{"formula": "NbBi", "sg": "P4/nmm", "xc": "ML-DFT-r2SCAN", "intrinsic resistivity at 300 K [μΩ-cm]": 47}
{"formula": "Y4GaAsS2", "sg": "No. 10", "xc": "ML-DFT-r2SCAN", "plasma frequency ωp [eV]": 2.5}
{"formula": "1L-Bi2Te3 supported on Pt (111)", "xc": "ML-r2SCAN+rVV10", "unrelaxed W_sep [J/m2]": 1.6}
{"formula": "a-HfSiO4–crystalline HfTaC2 interface", "xc": "ML-DFT-r2SCAN", "remark": "a learned potential made the glass", "rigid work of separation [J/m2]": 1.3}
{"formula": "Cu2HfF8", "sg": "I422", "xc": "ML-r2SCAN+U", "ΔHf [eV atom⁻¹]": -2.8}
{"formula": "Ba6PtS5", "sg": "No. 17", "case": "hydrogen in an interstitial position", "xc": "an ML model of the study of a defect (r2SCAN+rVV10, against HSE06's band edges)", "remark": "further charges may be stable", "defect formation energy at mid-gap under the most favorable growth conditions [eV]": 0.9}
{"formula": "In0.9375Ga0.0625As0.25P0.75/AlAs1−xSbx (x = 0.3125) interface (substrate: InP(001))", "xc": "ML-HSE06 + SOC", "remark": "this method failed a lab check", "valence band offset Ev(In0.9375Ga0.0625As0.25P0.75) − Ev(AlAs0.6875Sb0.3125) [eV]": -0.2}
{"formula": "Ba2Bi2Se5", "sg": "No. 46", "xc": "ML-r2SCAN+rVV10", "electron effective mass m* [m₀]": 0.27}